Surrogate-model predictions

{"formula": "trigonal CaZn2P2(10-11) deposited on rhombohedral NaErS2(10-11)", "xc": "ML-estimated r2SCAN+rVV10", "work of separation [J/m²]": 0.67}
{"formula": "P-6m2 NbN(10-11) on Cmcm Ta3N5(110)", "xc": "ML-estimated r2SCAN+rVV10", "remark": "this method failed a lab check: work of separation", "work of separation [J/m²]": 2.86}